Estimates from a network trained on simulations for materials that may not exist (not first-principles results):

We ran ML-r2SCAN meta-GGA on the (110) surface of CaAgCuCl4 (space group C2/m) and found that its IP is 5.8 eV.

When the (101) surface of CeMgRhP2 (space group P4/nmm) is calculated with ML-RPBE, the ΔE_N (RPBE) is -0.4 eV.